## tetragonal Eu5Y5ZrCoF8 in P4/mmm
ML-r2SCAN results
Pugh's ratio B/G: 1.82